Values estimated by a neural network for real and hypothetical materials

Calculations on K(Se) in ordered KTe₀.₅Se₁.₅ (space group P2₁/c, No. 14) with ML-r2SCAN with HSE06 band edges (remark: further charges may be stable) yield a (0/-) level's depth below the conduction band minimum of 0.79 eV.

With ML-DD-RSH-CAM, we obtain for Li(Sr) in Sr₇GeN₆ (space group Pbcn, No. 60) (remark: further charges may be stable) a (0/-) level's depth below the conduction band minimum of 1.80 eV.

Calculations on In(Sn) in SnS₂ (space group P-3m1, No. 164) with ML-r2SCAN+rVV10 with HSE06 band edges (remark: further charges may be stable) yield a (0/-) level's depth below the conduction band minimum of 1.71 eV.

Calculations on N(S) in SrS₃ (space group Aea2, No. 41) with ML-HSE06 (remark: further charges may be stable) yield a (0/-) level's depth below the conduction band minimum of 0.66 eV.

Calculations on Mg(Ga) in ordered Ga₀.₈₇₅Al₀.₁₂₅As (space group F-43m, No. 216) with ML-r2SCAN+rVV10 with HSE06 band edges (remark: further charges may be stable) yield a (0/-) level's depth below the conduction band minimum of 1.46 eV.

Calculations on N(Se) in As₂SeS₂ (space group P2₁/c, No. 14) with ML-r2SCAN+rVV10 with HSE06 band edges (remark: further charges may be stable) yield a (0/-) level's depth below the conduction band minimum of 1.14 eV.

With ML-r2SCAN+rVV10 with HSE06 band edges, we obtain for N(Te) in chalcopyrite InCuTe₂ (remark: further charges may be stable) a (0/-) level's depth below the conduction band minimum of 0.99 eV.

With ML-HSE06, we obtain for Nb on Lu's site in LuNbO4 (space group P2/c) (remark: further charges may be stable) a (0/-) level's depth below the conduction band minimum of 0.59 eV.

Calculations on Fe(Mg) in ordered MgSiAs₀.₅P₁.₅ (space group C2, No. 5) with ML-HSE06 (remark: further charges may be stable) yield a (0/-) level's depth below the conduction band minimum of 0.15 eV.

Calculations on V(Be) in BeCu₂SiTe₂S₂ (space group C2, No. 5) with ML-r2SCAN with HSE06 band edges (remark: further charges may be stable) yield a (0/-) level's depth below the conduction band minimum of 1.76 eV.

Calculations on Mg(Ga) in Ga₃CuAs₂Te₂ (space group P-4m2, No. 115) with ML-HSE06 (remark: further charges may be stable) yield a (0/-) level's depth below the conduction band minimum of 0.91 eV.

With ML-DD-RSH-CAM, we obtain for V(O) in C₂H₅O₆P (space group P2₁/c, No. 14) (remark: further charges may be stable) a (0/-) level's depth below the conduction band minimum of 2.00 eV.

With ML-DD-RSH-CAM, we obtain for Nb(Si) in ordered MgSiAs₁.₅P₀.₅ (space group C2, No. 5) (remark: further charges may be stable) a (0/-) level's depth below the conduction band minimum of 0.25 eV.

With ML-r2SCAN with HSE06 band edges, we obtain for C(As) in ordered GaAs₀.₇₅P₀.₂₅ (space group P-43m, No. 215) (remark: further charges may be stable) a (0/-) level's depth below the conduction band minimum of 1.62 eV.

Calculations on In on Ca's site in Ca5In10Te8Se12 (space group P-1) with ML-r2SCAN with HSE06 band edges (remark: further charges may be stable) yield a (0/-) level's depth below the conduction band minimum of 0.81 eV.

Calculations on N on Te's site in AgCuZnSiTe4 (space group I-4) with ML-r2SCAN+rVV10 with HSE06 band edges (remark: further charges may be stable) yield a (0/-) level's depth below the conduction band minimum of 1.01 eV.

Calculations on As(S) in Cu₂GeS₃ (space group Cc, No. 9) with ML-r2SCAN with HSE06 band edges (remark: further charges may be stable) yield a (0/-) level's depth below the conduction band minimum of 0.99 eV.

With ML-r2SCAN with HSE06 band edges, we obtain for C on P's site in Ag3Sn2Ge3P6 (space group I-43m) (remark: further charges may be stable) a (0/-) level's depth below the conduction band minimum of 0.47 eV.

With ML-HSE06, we obtain for N on O's site in CdZnO2 (space group Pna21) (remark: further charges may be stable) a (0/-) level's depth below the conduction band minimum of 0.19 eV.

Calculations on Na(Ba) in SnBa₂ (space group Pnma, No. 62) with ML-HSE06 (remark: further charges may be stable) yield a (0/-) level's depth below the conduction band minimum of 0.31 eV.

Calculations on C(Sb) in Ba₃SbN (space group P6₃/mmc, No. 194) with ML-HSE06 (remark: further charges may be stable) yield a (0/-) level's depth below the conduction band minimum of 0.46 eV.

With ML-HSE06, we obtain for N(Se) in RhBiSe (space group P2₁3, No. 198) (remark: further charges may be stable) a (0/-) level's depth below the conduction band minimum of 0.22 eV.

Calculations on N(O) in PtHgSr₃O₆ (space group R-3c, No. 167) with ML-HSE06 (remark: further charges may be stable) yield a (0/-) level's depth below the conduction band minimum of 1.43 eV.

Calculations on B(Sn) in Sn₃TiO₈ (space group Immm, No. 71) with ML-HSE06 (remark: further charges may be stable) yield a (0/-) level's depth below the conduction band minimum of 2.80 eV.

Calculations on Ga(La) in La₂O₃ (space group P-3m1, No. 164) with ML-HSE06 (remark: further charges may be stable) yield a (0/-) level's depth below the conduction band minimum of 1.02 eV.

With ML-r2SCAN with HSE06 band edges, we obtain for S(O) in Sr₂OCS₂ (space group R-3m, No. 166) (remark: further charges may be stable) a (0/-) level's depth below the conduction band minimum of 0.39 eV.

With ML-r2SCAN with HSE06 band edges, we obtain for V(Ag) in AgSbS₂ (space group Pna2₁, No. 33) (remark: further charges may be stable) a (0/-) level's depth below the conduction band minimum of 1.89 eV.

Calculations on Cd(Te) in BeCdTe₂ (space group I-42d, No. 122) with ML-r2SCAN+rVV10 with HSE06 band edges (remark: further charges may be stable) yield a (0/-) level's depth below the conduction band minimum of 0.91 eV.

Calculations on Co on H's site in CsScH2As2O8 (space group P-1) with ML-DD-RSH-CAM (remark: further charges may be stable) yield a (0/-) level's depth below the conduction band minimum of 2.17 eV.

With ML-r2SCAN with HSE06 band edges, we obtain for Zr(Hf) in ferroelectric orthorhombic HfO₂ (remark: further charges may be stable) a (0/-) level's depth below the conduction band minimum of 0.66 eV.

With ML-HSE06, we obtain for P(S) in Ag₁₅Al₅Sb₃P₃S₁₅ (space group Pmm2, No. 25) (remark: further charges may be stable) a (0/-) level's depth below the conduction band minimum of 1.31 eV.

Calculations on Li(Ca) in Ca₂SiS₄ (space group Pnma, No. 62) with ML-r2SCAN with HSE06 band edges (remark: further charges may be stable) yield a (0/-) level's depth below the conduction band minimum of 3.31 eV.